Values estimated by a neural network for materials that may not exist

[ML-r2SCAN+rVV10] Rh2AsTe in P4mm, (001) surface: surface energy σ = 0.28 J m-2
[ML-r2SCAN meta-GGA] Sc₆Fe₁₆Ga₇Si(111) in Fm3̄m: surface energy σ = 1.80 J m-2
[ML-r2SCAN meta-GGA] YPb₅(113) in P4/mmm: surface energy σ = 0.42 J m-2
[ML-r2SCAN meta-GGA] VMn(101̄0) in P3: surface energy σ = 2.32 J m-2
[ML-r2SCAN meta-GGA] Li₃SrNb₄O₁₂(310) in Im3̄m: surface energy σ = 1.13 J m-2
[ML-r2SCAN meta-GGA] Mn₄Pd₁₅Au(111) in P4/mmm: surface energy σ = 1.70 J m-2
[ML-r2SCAN meta-GGA] Fe₂PdF₆(201) in P4₂/mnm: surface energy σ = 0.59 J m-2
[ML-r2SCAN meta-GGA] V₇Ru₅Pd₄(100) in P4mm: surface energy σ = 2.35 J m-2